# Predictions of a model fitted to DFT for possibly hypothetical materials (not simulated directly)

compound  functional  remark  electron barrier [eV]
cementite-type Cr3C (001)/trirutile-type Bi2MgO6 (101) stack  ML-r²SCAN+rVV10 with HSE06 band edges  this method failed a lab check  -1.03
face-centered cubic Au (100)/orthorhombic OsP2 (010) stack  ML-r²SCAN+rVV10 with HSE06 band edges  this method failed a lab check  0.21
cubic Ir (100)/cubic CaO (100) stack  ML-r²SCAN+rVV10 with HSE06 band edges  this method failed a lab check  2.74
I41/amd YSi2(001) on I4/mmm Bi2O2Se(112)  ML-r²SCAN+rVV10 with HSE06 band edges  this method failed a lab check  -0.51
R-3m PtCoO2(01-12) on P-3m1 Ho2O2Se(01-11)  ML-r²SCAN+rVV10 with HSE06 band edges  this method failed a lab check; 4f levels left out  1.97
rhombohedral PtTe (0001)/stannite-type Cu2CdGeTe4 (110) stack  ML-r²SCAN+rVV10 with HSE06 band edges  this method failed a lab check  0.27
trigonal Sb2Te (0001)/cubic CdSe (110) stack  ML-r²SCAN+rVV10 with HSE06 band edges  this method failed a lab check  0.13
tetragonal Sn (101)/cubic KZnF3 (100) stack, fit 2  ML-r²SCAN+rVV10 with HSE06 band edges  this method failed a lab check  2.67
P63/mmc Ti3Al(0001) on R-3m RbLuSe2(0001)  ML-r²SCAN+rVV10 with HSE06 band edges  this method failed a lab check  2.68
hexagonal WN (10-10)/orthorhombic GeS (100) stack  ML-r²SCAN+rVV10 with HSE06 band edges  this method failed a lab check  1.30
cubic LaRh2 (111)/hexagonal MgTe (11-20) stack  ML-r²SCAN+rVV10 with HSE06 band edges  this method failed a lab check  1.16
R-3m Bi(01-12) on R-3m Ba3P2O8(0001)  ML-r²SCAN+rVV10 with HSE06 band edges  this method failed a lab check  4.99
Fm-3m ScAs(100) on R-3m RbSmO2(10-14)  ML-r²SCAN+rVV10 with HSE06 band edges  this method failed a lab check; 4f levels left out  1.69
body-centered cubic Na (110)/InAlCO (10-11) [R-3m] stack  ML-r²SCAN+rVV10 with HSE06 band edges  this method failed a lab check  0.34
cubic TiRu (110)/antiferroelectric PbZrO3 (001) stack  ML-r²SCAN+rVV10 with HSE06 band edges  this method failed a lab check  0.44
face-centered cubic Al (100)/cubic pyrochlore Ca2Nb2O7 (110) stack  ML-r²SCAN+rVV10 with HSE06 band edges  this method failed a lab check  0.34
cubic LaTe (100)/tetragonal CdAs2 (110) stack  ML-r²SCAN+rVV10 with HSE06 band edges  this method failed a lab check  -0.02
bct In (001)/trigonal HfS2 (0001) stack  ML-r²SCAN+rVV10 with HSE06 band edges  this method failed a lab check  0.24
bcc Cr (100)/monoclinic BaTi2O5 (001) stack  ML-r²SCAN+rVV10 with HSE06 band edges  this method failed a lab check  0.33
cubic ScSe (100)/cubic MnS (100) stack  ML-r²SCAN+rVV10 with HSE06 band edges  this method failed a lab check  0.79
VSe3 (10-1) [P21/m]/orthorhombic CrSBr (001) stack  ML-r²SCAN+rVV10 with HSE06 band edges  this method failed a lab check  0.34
I4/mmm In(001) on F-43m GaP(110)  ML-r²SCAN+rVV10 with HSE06 band edges  this method failed a lab check  1.37
P6/mmm SrPd5(10-10) on P-62m SrP(10-10)  ML-r²SCAN+rVV10 with HSE06 band edges  this method failed a lab check  0.65
hexagonal Sr (0001)/hexagonal Sr3GaN3 (0001) stack  ML-r²SCAN+rVV10 with HSE06 band edges  this method failed a lab check  -0.43
cubic ThN (100)/sillenite-type Bi12SiO20 (110) stack  ML-r²SCAN+rVV10 with HSE06 band edges  this method failed a lab check  0.64
tetragonal Cr5B3 (101)/wurtzite-derived Zn2PN3 (100) stack  ML-r²SCAN+rVV10 with HSE06 band edges  this method failed a lab check  1.82
α-Ga (111)/anti-K2NiF4-type Ca4P2O (101) stack  ML-r²SCAN+rVV10 with HSE06 band edges  this method failed a lab check  0.77
orthorhombic PtSi (100)/orthorhombic Ag2GeO3 (010) stack  ML-r²SCAN+rVV10 with HSE06 band edges  this method failed a lab check  0.06
cubic LaSe (100)/orthorhombic AlTaO4 (010) stack  ML-r²SCAN+rVV10 with HSE06 band edges  this method failed a lab check  0.39
Mn5Si3-type Ti5Si3 (0001)/cubic GaAs (110) stack  ML-r²SCAN+rVV10 with HSE06 band edges  this method failed a lab check  0.68
monoclinic NbAs2 (20-1)/orthorhombic MgGeN2 (010) stack  ML-r²SCAN+rVV10 with HSE06 band edges  this method failed a lab check  1.67
cubic LaMg (110)/cubic SrTiO3 (110) stack  ML-r²SCAN+rVV10 with HSE06 band edges  this method failed a lab check  0.06